Estimated by a model fitted to DFT

ML-estimated r2SCAN+rVV10 predicts that Fm-3m TiN(100) deposited on Pmmm KAuO2(001) (remark: this method failed a lab check: work of separation) has a work of separation of 0.22 J/m².

ML-estimated r2SCAN+rVV10 predicts that Fm-3m Rh(110) deposited on Pnma Sr2Si(001) (remark: this method failed a lab check: work of separation) has a work of separation of 2.83 J/m².

ML-estimated r2SCAN+rVV10 gives Cmcm YGe(111) deposited on Fm-3m Pb(111) a work of separation of 1.19 J/m².

ML-estimated r2SCAN+rVV10 predicts that Pmmn RuB2(100) on P63/mmc Co(0001) has a work of separation of 4.57 J/m².

ML-estimated r2SCAN+rVV10 predicts that P6422 TaSi2(10-10) deposited on C2/m Lu2Si2O7(010) (remark: this method failed a lab check: work of separation) has a work of separation of 1.85 J/m².

ML-estimated r2SCAN+rVV10 gives R-3m RbErS2(0001) on Fm-3m Cs2TeBr6(111) a work of separation of 0.35 J/m².

ML-estimated r2SCAN+rVV10 predicts that I4/mcm Pt3Ge(101) deposited on Pm-3m NbRh3(111) has a work of separation of 4.47 J/m².

ML-estimated r2SCAN+rVV10 predicts that Pm-3m ZrRu(100) on Fm-3m VN(100) has a work of separation of 3.46 J/m².